Predictions of a model fitted to DFT for known or invented materials (not first-principles results)

Formula, Space group, Method, K0 [GPa]
Ti2WSn, P4/mmm, ML-DFT (r2SCAN), 157
Al4V2Co9Pd9, P4/mmm, ML-DFT (r2SCAN), 179
Zr6InCo18Ge2B3, P-62m, ML-DFT (r2SCAN), 185
La2ZnPt3Si4, P-4m2, ML-DFT (r2SCAN), 139
La2Zn3Ge6, P-62m, ML-DFT (r2SCAN), 75
Ba3U2Ga6Ir6, R-3m, ML-DFT (r2SCAN), 85
Li2Ga2Se3Te, C2, ML-DFT (r2SCAN), 36
CrMnZnC, P-3m1, ML-DFT (r2SCAN), 147
FrCuSnS4, I4/mcm, ML-DFT (r2SCAN), 16
Cs3MgCdIBrCl5, R-3m, ML-r2SCAN+rVV10, 23
HfAl4C4, R3m, ML-DFT (r2SCAN), 182
La2Al5GaWAu3, P1, ML-DFT (PBEsol), 103